Values estimated by a neural network for real and hypothetical materials

When Ca16MgAl8Pt3Au4 (space group R-3m) is calculated with ML-DFT (r2SCAN), the bare plasma frequency ωpl is 2.23 eV.